Crystal, Theory, Remark, Formation energy [eV/atom]
"amorphous La–Si–Al–O (25.5 at.% La, 9.9 at.% Si, 2.7 at.% Al and 62 at.% O)", ML-r²SCAN+rVV10, a learned potential made the glass, -3.56
amorphous Mg72Al28 oxide, ML-r²SCAN+rVV10, a learned potential made the glass, -2.98